These calculated values have been blurred a little, so none is exact

{"formula": "zinc-blende GaAs", "case": "Se_As substitution next to a Si_Ga substitution", "xc": "approximate HSE06", "binding energy (positive if they attract) (between neutral defects) [eV]": -0.33}
{"formula": "MgO", "sg": "Fm-3m", "case": "nearest-neighbor pair of a missing magnesium atom and lithium in place of one magnesium atom", "xc": "approximate HSE06", "binding energy (positive if they attract) (Fermi level at mid-gap) [eV]": -1.17}
{"formula": "α-quartz SiO2", "case": "O_i interstitial beside hafnium replacing a silicon atom", "xc": "approximate HSE06", "energy released by the reaction Hf_Si(0) + O_i(-2) → Hf_Si–O_i(-2) [eV]": 1.49}
{"formula": "β-Si3N4", "case": "Ge on Si's site next to P on Si's site", "xc": "approximate HSE06", "complex binding energy, Ge_Si(0) + P_Si(+1) → Ge_Si–P_Si(+1) [eV]": 0.29}
{"formula": "alpha-GaN", "case": "S_N-N_i pair", "xc": "approximate HSE06", "remark": "the host may rearrange around S_N–N_i(+2)", "binding energy of the complex formed via S_N(+1) + N_i(+1) → S_N–N_i(+2) [eV]": -2.35}
{"formula": "monoclinic HfO2", "sg": "P21/c", "case": "F on O's site next to Sr on Hf's site", "xc": "approximate HSE06", "binding energy (positive if they attract) (Fermi level at the conduction band's bottom) [eV]": 0.8}
{"formula": "4H-SiC", "sg": "P63mc", "case": "Ti atom occupying a Si site beside Cl replacing a C atom", "xc": "approximate HSE06", "binding energy at E_F = the conduction band's bottom [eV]": 1.23}
{"formula": "B4 ZnO", "case": "1NN complex of an interstitial Li atom with S on the O sublattice", "xc": "approximate HSE06", "binding energy (positive if they attract) (between neutral defects) [eV]": 0.49}
{"formula": "3C-GaP", "case": "vacancy on the Ga sublattice and the H interstitial side by side", "xc": "approximate HSE06", "remark": "v_Ga can rearrange into a lower defect", "reaction energy gain for v_Ga(-3) + H_i(+1) → v_Ga–H_i(-2) [eV]": 2.72}
{"formula": "diamond-cubic Ge", "case": "As_Ge-In_Ge pair", "xc": "approximate HSE06", "E_B (neutral) [eV]": 1.61}
{"formula": "molybdenite (MoS2)", "sg": "P63/mmc", "case": "complex of Nb on the Mo site and Se replacing a S atom", "xc": "approximate HSE06", "complex binding energy with E_F at mid-gap [eV]": -0.18}
{"formula": "α-Al2O3", "case": "Si on Al's site next to a vacancy of O", "xc": "approximate HSE06", "remark": "Si_Al–v_O can rearrange into a lower defect; some electrons of Si_Al(-2) may be the host's own", "binding energy for Si_Al(-2) + v_O(0) → Si_Al–v_O(-2) [eV]": 2.63}